# Machine-learning estimates for real and hypothetical materials (not first-principles results)

[ML-DD-RSH-CAM] V2O5 (Cc), F on O's site (remark: further charges may be stable): donor level (+/0) above Ev = 2.35 eV
[ML-DD-RSH-CAM] NbSbSe₄ (Pna2₁), W(Nb) (remark: further charges may be stable): donor level (+/0) above Ev = 0.76 eV
[ML-HSE06 hybrid DFT] As₂Se₃ (P2₁/c), N(Se) (remark: further charges may be stable): donor level (+/0) above Ev = 0.39 eV
[ML-HSE06 hybrid DFT] K2YNpSe4 (P2/m), Se on Y's site (remark: further charges may be stable): donor level (+/0) above Ev = 0.37 eV
[ML-r²SCAN with HSE06 band edges] Si₃P₄ (P4̄3m), As(Si) (remark: further charges may be stable): donor level (+/0) above Ev = 0.90 eV
[ML-DD-RSH-CAM] DySF (P4/nmm), Dyᵢ (remark: further charges may be stable; 4f levels left out): donor level (+/0) above Ev = 2.63 eV
[ML-r²SCAN with HSE06 band edges] GaAlO3 (C2/m), Si on Ga's site (remark: further charges may be stable): donor level (+/0) above Ev = 5.09 eV
[ML-HSE06 hybrid DFT] MgSe (P6₃mc), Liᵢ (remark: further charges may be stable): donor level (+/0) above Ev = 3.68 eV
[ML-r2SCAN meta-GGA] MgO (Fm3̄m), Al(Mg) (remark: further charges may be stable): donor level (+/0) above Ev = 6.41 eV
[ML-DD-RSH-CAM] Hf₃ZrSe₈ (R3̄m), Au(Hf) (remark: further charges may be stable): donor level (+/0) above Ev = 0.12 eV
[ML-DD-RSH-CAM] PH₂₅C₁₈N₁₄Cl₂O₁₄ (P1̄), V(Cl) (remark: further charges may be stable): donor level (+/0) above Ev = 2.42 eV
[ML-HSE06 hybrid DFT] AlGeS₃ (R3̄), F(S) (remark: further charges may be stable): donor level (+/0) above Ev = 1.46 eV
[ML-HSE06 hybrid DFT] C12H13B2N (P-1), B vacancy (remark: further charges may be stable): donor level (+/0) above Ev = 1.07 eV
[ML-r²SCAN with HSE06 band edges] GeNBr (Pca2₁), O(Br) (remark: further charges may be stable): donor level (+/0) above Ev = 0.69 eV
[ML-DD-RSH-CAM] BaSn₂O₃ (C2/c), Sb(Sn) (remark: further charges may be stable): donor level (+/0) above Ev = 1.59 eV
[ML-r²SCAN with HSE06 band edges] CdCN₂ (R3̄m), Co(Cd) (remark: further charges may be stable): donor level (+/0) above Ev = 0.66 eV
[ML-r²SCAN with HSE06 band edges] FePS (P21/c), N on S's site (remark: further charges may be stable): donor level (+/0) above Ev = 0.56 eV
[ML-r²SCAN with HSE06 band edges] ScN (Fm3̄m), O(N) (remark: further charges may be stable): donor level (+/0) above Ev = 0.90 eV
[ML-HSE06 hybrid DFT] Ba₃W₂O₉ (C2/c), F(O) (remark: further charges may be stable): donor level (+/0) above Ev = 3.78 eV
[ML-r²SCAN+rVV10 with HSE06 band edges] Mg₂OSe (I4̄2d), O(Se) (remark: further charges may be stable): donor level (+/0) above Ev = 0.29 eV
[ML-HSE06 hybrid DFT] MoSeS (P6̄m2), Se(Mo) (remark: further charges may be stable): donor level (+/0) above Ev = 0.21 eV
[ML-r²SCAN+rVV10 with HSE06 band edges] AlSbSe₃ (R3m), Sn(Sb) (remark: further charges may be stable): donor level (+/0) above Ev = 0.23 eV
[ML-HSE06 hybrid DFT] Hf₂ZrSe₆ (C2), Se(Hf) (remark: further charges may be stable): donor level (+/0) above Ev = 0.09 eV
[ML-DD-RSH-CAM] K₆Na₆Hf₃Ni₃Hg₃Sb₁₀ (P1̄), V(Hg) (remark: further charges may be stable): donor level (+/0) above Ev = 0.33 eV
[ML-r²SCAN with HSE06 band edges] CdZn4O5 (I-4m2), In on Cd's site (remark: further charges may be stable): donor level (+/0) above Ev = 1.86 eV
[ML-r²SCAN+rVV10 with HSE06 band edges] GeSe (Pnma), Al(Ge) (remark: further charges may be stable): donor level (+/0) above Ev = 0.58 eV
[ML-r²SCAN with HSE06 band edges] C₆H₆N₂O₈U (Pc), V(O) (remark: further charges may be stable): donor level (+/0) above Ev = 2.41 eV
[ML-HSE06 hybrid DFT] Mg₃HgS₄ (P4̄3m), Hg(S) (remark: further charges may be stable): donor level (+/0) above Ev = 2.31 eV
[ML-HSE06 hybrid DFT] NaSi2As3 (P42/nmc), As vacancy (remark: further charges may be stable): donor level (+/0) above Ev = 0.45 eV
[ML-HSE06 hybrid DFT] Al₂₇As₂₆N (P1), Asᵢ (remark: further charges may be stable): donor level (+/0) above Ev = 0.70 eV
[ML-HSE06 hybrid DFT] Bi₂Se₃ (I4₁/amd), Biᵢ (remark: further charges may be stable): donor level (+/0) above Ev = 0.92 eV
[ML-r²SCAN with HSE06 band edges] PbTi₂O₆ (C2/m), F(O) (remark: further charges may be stable): donor level (+/0) above Ev = 2.14 eV